However they are worded, all statements below give machine-learned estimates of the named method's results, not calculations or measurements. Some random noise has been added.

The entry for the complex formed when one cobalt atom in an interstitial position joins a monovacancy with four S substituted in its first shell in Si-I (remark: all defects neutral) records the ML-HSE06 interstitial-to-cluster binding energy as 0.2 eV.
For the H_i defect attached to a monovacancy with two N substituted in its first shell in diamond cubic elemental silicon (remark: all defects neutral), the ML-HSE06 interstitial trapping energy is about 2.0 eV.
[ML-HSE06] The overall binding energy for the dopant-decorated vacancy Te2SeV in diamond-cubic germanium (Fd-3m) (remark: all defects neutral) is 6.8 eV.
According to ML-HSE06, the E_bind for neutral pair from neutral constituents (> 0 is attractive) for Bi on Ge's site next to interstitial Mn in zinc-blende SiGe (F-43m, an ordered alloy) equals about 0.22 eV.
